These calculated values have been blurred a little, so none is exact

Formula, Symmetry, System, Theory, Result
zinc-blende ZnSe, #216, "Cr diffusing interstitially, q=+1, unpaired electrons: 5", approximate hybrid DFT (HSE06), migration barrier (in all three dimensions) 0.28 eV
monoclinic hafnium oxide, -, Li-In pair (Li_i–In_Hf), approximate hybrid DFT (HSE06), transition level below conduction band (+1/0) 5.48 eV